ML-r2SCAN meta-GGA predicts that LaNi2Re3 [P6/mmm] has a bulk modulus B of 218 GPa.